crystal  symmetry  method  elastic constant (C44) [GPa]
RhInBa$_{2}$O$_{6}$  Fm-3m, No. 225  ML-r²SCAN  75.7
SnPdPt  F-43m, No. 216  ML-r²SCAN  38.8
AuPd$_{5}$Cu$_{2}$V$_{12}$  P-6m2, No. 187  ML-r²SCAN  51.5
G-phase Ni$_{16}$Hf$_{6}$Ge$_{7}$  -  ML-r²SCAN  97.6
Ge$_{3}$MoSe$_{6}$  P1, No. 1  ML-r2SCAN+rVV10  11.2
ZrZn5TcGe3O15  No. 11  ML-r²SCAN  72.8
Ag$_{2}$Y$_{2}$B$_{3}$  Cmcm, No. 63  ML-r²SCAN  64.9
ZnSi3  Pm-3m  ML-r²SCAN  45.7
Sn$_{4}$Sc$_{8}$CN$_{3}$  P-3m1, No. 164  ML-r²SCAN  73.5
Rh$_{8}$Ta$_{3}$Sc  P3m1, No. 156  ML-r²SCAN  63.7
Ba2Zn2In  P-3m1  ML-r²SCAN  14.1
FeNiTc$_{2}$  P4/mmm, No. 123  ML-r²SCAN  157.6